Calculated results with some random noise added

Formula, Space group, System, Functional, Remark, Result
bixbyite In2O3, -, magnesium in place of one indium atom paired with a zinc atom occupying an indium site, approximate HSE06, the host may rearrange around Mg_In–Zn_In(+1); the host may rearrange around Zn_In(+1), charge-conserving binding energy for Mg_In(0) + Zn_In(+1) → Mg_In–Zn_In(+1) 1.49 eV
HfZrO4, Pc, "C_O-V_O pair, an ordered alloy", approximate HSE06, -, complex binding energy for total charge 0 1.27 eV